Estimated by a model fitted to DFT

At the surrogate HSE06 level, the Mg_Ti-Si_Ti complex in rutile TiO2 (P42/mnm) shows an association energy for Mg_Ti(0) + Si_Ti(0) → Mg_Ti–Si_Ti(0) of 0.43 eV.
According to ML-HSE06, O on As's site next to interstitial Cr in zinc-blende GaAs (F-43m) has an association energy for O_As(+1) + Cr_i(+1) → O_As–Cr_i(+2) of 0.13 eV.
At the ML-HSE06 level, Sn at a Hf site beside Al on the Si site in HfSiO4 (I41/amd) shows a binding energy for E_F pinned at mid-gap of 0.17 eV.
According to ML-predicted HSE06, F on O's site next to Li on Hf's site in HfZrO4 (Pc) (an ordered alloy) has an energy lowering upon pairing, F_O(+1) + Li_Hf(0) → F_O–Li_Hf(+1) of 0.67 eV.